Surrogate-model predictions for real and hypothetical materials (not simulated directly)

OsTl on an amorphous HfO2 substrate by ML-r²SCAN (remark: a learned potential made the glass; this method failed a lab check) → eWF 4.0 eV
Sc2In3Bi5Se5O10 (P21/m) by ML-r2SCAN+rVV10 (remark: without LO-TO splitting) → maximum zone-center phonon frequency (no LO-TO splitting) 633 cm⁻¹
yttrium arsenate (P21/c) by ML-r²SCAN → α_V/3 at room temperature 7 10⁻⁶/K
monolayer WSi2N4 on Ta(100) by ML-r2SCAN+rVV10 with HSE06 band edges (remark: this method failed a lab check) → barrier height Φ_Bn 0.2 eV
YCu5 on Si (110) by ML-r2SCAN with HSE06 band edges (remark: this method failed a lab check) → barrier height Φ_Bn 0.4 eV
amorphous Si0.78Sr0.15Mg0.07O1.02N0.5 by an ML model of a learned potential → mass density ρ_m 2.9 g/cm3
La2Mn3Al2AgPd8 (P3m1) by ML-r²SCAN → plasma energy ħω_p 3.4 eV
TiZr6 (Cmcm), single Zr ↔ Ti site swap, charge: 0 by ML-r²SCAN → site-exchange energy for two neighboring atoms 0.3 eV
Na2HgSiO4 (Fmm2) by ML-HSE06 with spin–orbit coupling → hole effective mass m_h* 3.1 m_0
Ag2ScReO6 (R3), interstitial O by ML-r2SCAN with HSE06 band edges (remark: further charges may be stable) → (0/+) thermodynamic transition level above the valence band edge 0.9 eV
S2ThIr9 (R-3m) by ML-r²SCAN → bulk elastic modulus 262 GPa
amorphous HfO2-La2O3-B2O3-ZrO2 (molar ratio 73.4:13.6:4.7:8.3) by ML-r2SCAN with HSE06's shift (remark: a learned potential made the glass; this method failed a lab check) → estimated optical gap E_opt from Tauc extrapolation 5.5 eV
interface of AlSb0.5As0.5 with Al0.625Ga0.375As0.375Sb0.625 on a (001) InP substrate by ML-HSE06 with spin–orbit coupling (remark: this method failed a lab check) → valence band offset ΔE_v (positive if lower in the second layer) -0.3 eV
GaTaO4 (Pbcn), O migration by the vacancy mechanism, charge: -2, path: the easiest by ML-r2SCAN on a learned potential's paths → activation barrier for hopping 1.4 eV
MnSbSe2 (P-3m1) by ML-r2SCAN+rVV10 → estimated E_gap 0.0 eV
La6Ti6Ga5Rh2W2 (Pm) by ML-r²SCAN → plasma energy ħω_p 1.7 eV